# Learned estimates of DFT results (not simulated directly)

We ran ML-r2SCAN+rVV10 on tetragonal NbAs (001) deposited on cubic ScNiSb (110) (remark: this method failed a lab check) and found that its ideal work of separation is 3.25 J m-2.
When I4/mmm In(110) on P-3m1 CaI2(0001) is calculated with ML-r2SCAN+rVV10 (remark: this method failed a lab check), the ideal work of separation is 0.22 J m-2.
We ran ML-r2SCAN+rVV10 on hexagonal NbB₂ (101̄1) deposited on L12 CuAu₃ (100) (remark: this method failed a lab check) and found that its ideal work of separation is 2.79 J m-2.
When cubic KMgF₃ (100) deposited on tetragonal Pr₂O₂Te (101) is calculated with ML-r2SCAN+rVV10 (remark: this method failed a lab check), the ideal work of separation is 1.08 J m-2.
When hexagonal V₂AlC (0001) deposited on rhombohedral NaInSe₂ (011̄2) is calculated with ML-r2SCAN+rVV10 (remark: this method failed a lab check), the ideal work of separation is 2.69 J m-2.
We ran ML-r2SCAN+rVV10 on F-43m BeS(110) on F-43m InAs(111)A (remark: this method failed a lab check) and found that its ideal work of separation is 0.36 J m-2.
When fluorite-type PrH₂ (110) deposited on monoclinic Ba₂ZnO₃ (001) is calculated with ML-r2SCAN+rVV10 (remark: this method failed a lab check), the ideal work of separation is 1.05 J m-2.
When fluorite-type HgF₂ (100) deposited on rhombohedral KErTe₂ (0001), lattice match 3 is calculated with ML-r2SCAN+rVV10 (remark: this method failed a lab check), the ideal work of separation is 1.27 J m-2.